Output of a DFT surrogate for materials that may not exist (not calculations)

Within ML-DFT-r2SCAN, Cd3Ta2O8 (space group C2/c) is found to have an electron band mass of 0.43 m_e. Within ML-DFT-r2SCAN, NaWSbO6 (space group Imma) is found to have an electron band mass of 1.12 m_e. Within ML-HSE06 with spin-orbit coupling where it matters, over all directions, NaGeNS (space group P-1) is found to have an electron band mass of 0.36 m_e. Within ML-DFT-r2SCAN, BaCrIO6 (space group P312) is found to have an electron band mass of 1.20 m_e. Within ML-r²SCAN, without spin-orbit coupling, over all directions, MgHfN2 (space group P3m1) is found to have an electron band mass of 0.81 m_e. Within ML-r²SCAN+rVV10, Rb2PbSnSb2 (space group P3m1) is found to have an electron band mass of 0.251 m_e. LiHf2(AsO4)3 (space group R-3) was studied in ML-DFT-r2SCAN, where its electron band mass equals 0.63 m_e. Ca2Hf5O12 (space group P-1) was studied in ML-DFT-r2SCAN, where its electron band mass equals 2.74 m_e.